Machine-learning estimates, not calculations

Q: What does ML-r2SCAN+rVV10 give for P3121 Se(10-10) on I-42d AgAlTe2(101)?
A: The work of separation W_sep is 0.21 J/m2.

Task: estimate the ML-r2SCAN+rVV10 result for bismuth selenide (0001)/SrGa4O7 (110).
Answer: work of separation W_sep 0.39 J/m2

Q: What does ML-r2SCAN+rVV10 give for silver selenate (001)/lutetium niobate (110)?
A: The work of separation W_sep is 0.9 J/m2.

Task: estimate the ML-r2SCAN+rVV10 result for gallium phosphide (111)B/lithium telluride (111).
Answer: work of separation W_sep 0.68 J/m2

Task: estimate the ML-r2SCAN+rVV10 result for trinickel silicide (111)/vanadium diboride (10-12).
Answer: work of separation W_sep 4.24 J/m2

Task: estimate the ML-r2SCAN+rVV10 result for TmAu (110)/Mo3Te4 (01-12).
Answer: work of separation W_sep 1.65 J/m2

Q: What does ML-r2SCAN+rVV10 give for tantalum hemicarbide (0001)/magnesium chloride (0001) (remark: this method failed a lab check: work of separation)?
A: The work of separation W_sep is 0.2 J/m2.

Q: What does ML-r2SCAN+rVV10 give for the dimolybdenum carbide (110)/magnesium (0001) interface (remark: this method has passed no lab check, and failed one on pairs that react)?
A: The work of separation W_sep is 2.94 J/m2.

Q: What does ML-r2SCAN+rVV10 give for Sr2Sn (101)/lanthanum niobate (110)?
A: The work of separation W_sep is 1.54 J/m2.

Q: What does ML-r2SCAN+rVV10 give for TmTl (111)/silver (110)?
A: The work of separation W_sep is 1.99 J/m2.

Q: What does ML-r2SCAN+rVV10 give for the α-silicon nitride-structured silicon nitride (10−10)/scandium (0001) interface (remark: this method failed its lab check)?
A: The work of separation W_sep is 3.6 J/m2.

Q: What does ML-r2SCAN+rVV10 give for chromium aluminum carbide (0001)/indium monotelluride (111)?
A: The work of separation W_sep is 2.58 J/m2.

Q: What does ML-r2SCAN+rVV10 give for lanthanum monoselenide (100)/yttrium orthovanadate (110) (remark: this method failed a lab check: work of separation)?
A: The work of separation W_sep is 1.11 J/m2.

Q: What does ML-r2SCAN+rVV10 give for Pm-3m NbO(110) on C2/c LiTa3O8(110) (remark: this method failed a lab check: work of separation)?
A: The work of separation W_sep is 1.38 J/m2.

Task: estimate the ML-r2SCAN+rVV10 result for Y2BiO2 (101)/SrSn2As2 (0001).
Answer: work of separation W_sep 0.6 J/m2

Task: estimate the ML-r2SCAN+rVV10 result for YGe3 (021)/β-Co (100).
Answer: work of separation W_sep 3.15 J/m2